Task: estimate the ML-r²SCAN result for CuSbBO5 in C2/c.
Answer: electronic permittivity 4.28

Q: What does an ML model of the study of adsorption in HSE06+D4 (starting from r2SCAN+rVV10's structures) give for the Ni2SiAl (110) surface in Fm-3m?
A: The adsorption energy of H by HSE06+D4 is -0.39 eV.

Q: What does ML-r²SCAN give for Ca3V6Ge3B2Pt22 in Cm?
A: The plasma frequency is 1.97 eV.

Task: estimate the ML-r2SCAN+rVV10 result for C4H6MgN8Se2 in P2_1/c.
Answer: mean electron effective mass 4.3 m_e